Estimated by a model fitted to DFT

compound, functional, remark, result
cubic ZnS (110) with an orthorhombic TaB (010) overlayer, ML-r²SCAN+rVV10, this method failed a lab check: work of separation, work per unit area to separate the interface into two free surfaces 2.55 J/m^2
orthorhombic HfSi (210) with a tetragonal Zr2Si (101) overlayer, ML-r²SCAN+rVV10, -, work per unit area to separate the interface into two free surfaces 2.97 J/m^2
P42/mnm CoF2(100) on P42/mnm MgF2(100), ML-r²SCAN+rVV10, -, work per unit area to separate the interface into two free surfaces 1.72 J/m^2
hexagonal CdS (10-10) with an orthorhombic ZrSi2 (001) overlayer, ML-r²SCAN+rVV10, this method failed a lab check: work of separation, work per unit area to separate the interface into two free surfaces 0.99 J/m^2
tetragonal HfO2 (100) with a cubic Li (100) overlayer, ML-r²SCAN+rVV10, this method failed a lab check: work of separation, work per unit area to separate the interface into two free surfaces 1.52 J/m^2
orthorhombic HfSi (001) with a hexagonal NiSb (0001) overlayer, ML-r²SCAN+rVV10, -, work per unit area to separate the interface into two free surfaces 4.17 J/m^2
tetragonal CdSnP2 (101) with a cubic InTe (110) overlayer, ML-r²SCAN+rVV10, this method failed a lab check: work of separation, work per unit area to separate the interface into two free surfaces 0.75 J/m^2
trigonal Ti6O (0001) with a hexagonal V2AlC (0001) overlayer, ML-r²SCAN+rVV10, -, work per unit area to separate the interface into two free surfaces 5.22 J/m^2
hexagonal BeO (10-10) with a hexagonal CdSe (10-10) overlayer, ML-r²SCAN+rVV10, -, work per unit area to separate the interface into two free surfaces 0.42 J/m^2
monoclinic BiScO3 (010) with a hexagonal Be (0001) overlayer, ML-r²SCAN+rVV10, this method failed a lab check: work of separation, work per unit area to separate the interface into two free surfaces 2.21 J/m^2
cubic FeCo (110) with a cubic TiC (100) overlayer, ML-r²SCAN+rVV10, -, work per unit area to separate the interface into two free surfaces 3.51 J/m^2
hexagonal Tc (10-11) with a cubic Mo (110) overlayer, ML-r²SCAN+rVV10, -, work per unit area to separate the interface into two free surfaces 5.64 J/m^2
hexagonal WC (10-10) with an orthorhombic CuSe2 (010) overlayer, ML-r²SCAN+rVV10, -, work per unit area to separate the interface into two free surfaces 1.4 J/m^2
P4/nmm WO3(001) on Cmc21 Ge2ON2(110), ML-r²SCAN+rVV10, -, work per unit area to separate the interface into two free surfaces 0.82 J/m^2
Fm-3m Co2FeSi(111) on Fd-3m Ge(110), ML-r²SCAN+rVV10, this method failed a lab check: work of separation, work per unit area to separate the interface into two free surfaces 3.63 J/m^2
β-silicon nitride-structured Si3N4 (10−10)–Cu (111) interface, ML-r²SCAN+rVV10, this method failed its lab check, reversible work per unit area to separate the interface into two free surfaces 2.07 J/m^2
rhombohedral NaErS2 (10-11) with a cubic Pd3Sn (110) overlayer, ML-r²SCAN+rVV10, this method failed a lab check: work of separation, work per unit area to separate the interface into two free surfaces 1.32 J/m^2
I41/a BaMoO4(001) on Fd-3m MgAl2O4(100), ML-r²SCAN+rVV10, -, work per unit area to separate the interface into two free surfaces 1.96 J/m^2
TiO2 (110) (P42/mnm) with a cubic YbIn (110) overlayer, ML-r²SCAN+rVV10, this method failed a lab check: work of separation, work per unit area to separate the interface into two free surfaces 1.91 J/m^2
cubic CoSi2 (110) with a hexagonal Re (10-10) overlayer, ML-r²SCAN+rVV10, -, work per unit area to separate the interface into two free surfaces 4.89 J/m^2
P6/mmm MgB2(10-11) on Fm-3m HoTe(100), ML-r²SCAN+rVV10, -, work per unit area to separate the interface into two free surfaces 1.33 J/m^2
trigonal MgBr2 (0001) with an orthorhombic LaInO3 (110) overlayer, ML-r²SCAN+rVV10, -, work per unit area to separate the interface into two free surfaces 0.27 J/m^2
cubic LiH (100) with an orthorhombic Y3Ge5 (001) overlayer, ML-r²SCAN+rVV10, this method failed a lab check: work of separation, work per unit area to separate the interface into two free surfaces 0.69 J/m^2
cubic YSb (100) with a tetragonal ZrS (001) overlayer, ML-r²SCAN+rVV10, -, work per unit area to separate the interface into two free surfaces 0.51 J/m^2